Estimated by a model fitted to DFT

[surrogate HSE06] SiGe, ordered as zinc blende (the real alloy is random), one F atom in an interstitial position next to interstitial O: binding energy (positive if they attract) (F_i(+1) + O_i(0) → F_i–O_i(+1)) = 0.53 eV
[ML-predicted HSE06] anatase TiO2 [I41/amd], Mo on Ti's site next to interstitial H: binding energy for Mo_Ti(0) + H_i(+1) → Mo_Ti–H_i(+1) = 0.03 eV
[estimated HSE06] monoclinic HfO2, Hf_O-Y_Hf pair (remark: shallow levels aren't counted): ε(0/-1) referenced to the valence band edge = 4.14 eV
[ML-predicted HSE06] Si3N4 [P63/m], Sb migration by the interstitial mechanism, β-phase, charge +1: activation energy for migration = 0.1 eV
[estimated HSE06] sapphire (Al2O3), C_O substitutional defect as a nearest neighbour of a single Cu interstitial (remark: shallow levels aren't counted): +5/+4 thermodynamic level below the CBM = 6.88 eV
[surrogate HSE06] Cu2O, 0 state of diffusing Sn interstitials, cuprite: migration barrier = 0.55 eV
[surrogate HSE06] wurtzite GaN [P63mc], nearest-neighbor pair of an extra, interstitial Li atom and Y at a Ga site: binding energy (positive if they attract) (Fermi level at mid-gap) = 0.11 eV
[estimated HSE06] β-Ga2O3 [C2/m], C atom occupying an O site paired with Ta substituting for Ga (remark: shallow levels aren't counted): charge transition level (+2/0) below the conduction band minimum = 1.53 eV
[ML-r2SCAN] SiC, +1 state of Re(i), 4H: migration enthalpy = 3.02 eV
[ML-estimated r2SCAN] AlAs [F-43m], -4 state of Ba(Al) diffusing via V(Al), zinc-blende: migration energy = 2.37 eV
[ML-predicted r2SCAN] zincblende GaAs, interstitial vanadium diffusion, charge state +1: migration barrier = 0.95 eV
[ML-predicted HSE06] HfZrO4 [Pc], complex of the Cr_i defect and the Ti_Zr substitutional defect at nearest-neighbour separation, an ordered alloy: binding energy (positive if they attract) (Fermi level at the conduction band's bottom) = -0.11 eV
[ML-r2SCAN] CaF2, Ge_Ca-V_Ca pair with charge -2, fluorite-type: migration barrier = 1.71 eV
[surrogate HSE06] monoclinic ZrO2 [P21/c], substitutional In on the Zr site and N at an interstitial site side by side: binding energy for In_Zr(-1) + N_i(-1) → In_Zr–N_i(-2) = -0.05 eV
[estimated HSE06] bixbyite In2O3 [Ia-3], Ni interstitial beside a Ga_In substitution (remark: shallow levels aren't counted): transition level above valence band (+2/+1) = 2.11 eV
[ML-predicted HSE06] Si2N2O [Cmc21], complex of Al at a Si site and Cu in place of one Si atom: pair binding energy at total charge -3 = -1.05 eV
[ML-HSE06] LaAlO3, Mn on interstitial sites, q = +1, rhombohedral: diffusion barrier = 1.47 eV
[ML-estimated HSE06] litharge-type SnO, single Ba atom replacing Sn in the first coordination shell of Na at a site normally held by Sn: binding energy (positive if they attract) (Ba_Sn(0) + Na_Sn(-1) → Ba_Sn–Na_Sn(-1)) = 0.06 eV
[ML-HSE06] cubic diamond (C), nearest-neighbour pair of Te occupying one C site and the O_i defect: binding energy (positive if they attract) (Fermi level at the valence band's top) = 0.45 eV
[ML-estimated HSE06] zinc-blende GaP [F-43m], Cl-on-P substitution adjacent to substitutional Zn on the Ga site: binding energy of the -1 complex = 0.43 eV
[surrogate HSE06] tetragonal rutile SnO2, nearest-neighbor pair of tantalum at a tin site and niobium replacing a tin atom: pair binding energy (Nb_Sn(+1) + Ta_Sn(+1) → Nb_Sn–Ta_Sn(+2)) = -0.22 eV
[ML-predicted HSE06] sphalerite-type CdTe, complex of Mg at a site normally held by Cd and Ag occupying one Cd site at nearest-neighbour separation: binding energy in the neutral charge state = 0.05 eV
[ML-predicted HSE06] bromellite (BeO), F replacing an O atom paired with a Co atom at an interstitial site: binding energy for all-neutral constituents = 2.9 eV
[estimated HSE06] diamond-cubic Ge, nearest-neighbour pair of substitutional P on the Ge site and an extra Li atom between lattice sites: Fermi-level-dependent binding energy at mid-gap = -0.38 eV